{"compound": "copper metavanadate (CuV₂O₆)", "space_group": "P1̄, no. 2", "system": "(101̄) facet", "method": "ML-r2SCAN+U", "ionization potential [eV]": 8.01}
{"compound": "Pt₂HfO₆(21̄1̄1)", "space_group": "P3̄1m, no. 162", "method": "ML-r²SCAN", "ionization potential [eV]": 6.00}
{"compound": "In₂TeO₄(121)", "space_group": "I4/m, no. 87", "method": "ML-r2SCAN+rVV10", "ionization potential [eV]": 5.56}
{"compound": "Sr2TmInTe2Se3", "space_group": "Cmc21", "system": "(110) surface", "method": "ML-r2SCAN+rVV10", "remark": "4f levels left out", "ionization potential [eV]": 5.42}
{"compound": "Sn₂TeO(001)", "space_group": "P2₁/m, no. 11", "method": "ML-r²SCAN", "ionization potential [eV]": 4.51}
{"compound": "zinc metasilicate (ZnSiO₃)", "space_group": "P3₁12, no. 151", "system": "(112̄0) facet", "method": "ML-r²SCAN", "ionization potential [eV]": 7.45}
{"compound": "RbAsSF₄(001)", "space_group": "P2₁/c, no. 14", "method": "ML-r2SCAN+rVV10", "ionization potential [eV]": 6.62}
{"compound": "BiYTeO6", "space_group": "Pna21", "system": "(110) surface", "method": "ML-r²SCAN", "ionization potential [eV]": 5.92}